Output of a DFT surrogate for possibly hypothetical materials (not first-principles results):

At the ML-DFT-PBEsol level, a (210) slab of titanium manganese germanide (Ti4MnGe3) in P4/mmm shows an E_surf of 1.9 J m-2.
According to ML-DFT-r2SCAN, a (041) slab of intermetallic Au4Sn3 in Cmcm has an E_surf of 0.6 J m-2.